Estimates, from a fitted model

Table. ML-estimated index n.
Ca₃Ga₂H₁₂O₁₂ 1.62
Pb₀.₄Ba₀.₆CO₃ 1.82
K4SrP2Au2F24 1.41
Pb₀.₅₉₁Cd₀.₂₇₄₂Ca₀.₀₀₂₈Sr₀.₁₃₂F₂ 1.70
Cu₀.₉₉₇Co₀.₀₀₃O 2.81
GaICl₆ 1.89
Mg(NH3)2Br2 1.67
Ti2AgBiO6 2.56
CsMg(NO2)3 1.66
NiPH₄Br₃ 2.03
Tl2Co2(SO4)3 1.75
sodium bismuth tetrafluoride 1.61
SrBe₂Al₂P₄ 3.02
tristrontium diarsenide 3.08
HgIO₃ 2.13
Rb4EuI3O11 1.77